Machine-learning estimates, not calculations

When a film of LuIr2(111) on YH2(110) is calculated with estimated r2SCAN+rVV10, the work of separation is 2.63 J/m². When a film of Fe3Al(110) on ZnGa2O4(110) is calculated with estimated r2SCAN+rVV10 (remark: this method failed a lab check: work of separation), the work of separation is 2.5 J/m². We ran estimated r2SCAN+rVV10 on P63/mmc Cd(10-10) on Fm-3m NaI(100) (remark: this method failed a lab check: work of separation) and found that its work of separation is 0.27 J/m². We ran estimated r2SCAN+rVV10 on P63/mmc AuSn(0001) on Pmn21 Cu2CdSiS4(010) (remark: this method failed a lab check: work of separation) and found that its work of separation is 0.71 J/m². We ran estimated r2SCAN+rVV10 on a film of RuB2(110) on B6As(01-12) (remark: this method failed a lab check: work of separation) and found that its work of separation is 3.37 J/m². When P63/mmc Ta4AlC3(0001) on I4/mmm NbPd3(112) is calculated with estimated r2SCAN+rVV10, the work of separation is 4.64 J/m². When a film of Y5Si3(10-10) on Ru2B3(10-10) is calculated with estimated r2SCAN+rVV10, the work of separation is 3.74 J/m². We ran estimated r2SCAN+rVV10 on a film of BAs(100) on CaSO4(010) and found that its work of separation is 0.35 J/m². We ran estimated r2SCAN+rVV10 on a film of LaZn(110) on Sb2Te3(0001) (remark: this method failed a lab check: work of separation) and found that its work of separation is 1.7 J/m². We ran estimated r2SCAN+rVV10 on P63/mmc Tm(0001) on Imma BaAg2(112) and found that its work of separation is 1.95 J/m². When a film of MoP(10-11) on Cs2HgO2(001) is calculated with estimated r2SCAN+rVV10 (remark: this method failed a lab check: work of separation), the work of separation is 0.58 J/m². We ran estimated r2SCAN+rVV10 on R-3c LaCuO3(11-20) on Im-3m Ta(110) and found that its work of separation is 5.9 J/m².